Surrogate-model predictions

Formula & Symmetry & System & Functional & Remark & +3/+2 level, VBM-referenced [eV] \\
\hline
HfO2 & Pca21 & Mo replacing a Hf atom paired with a V_O vacancy & ML-predicted HSE06 & shallow levels aren't counted & 2.8 \\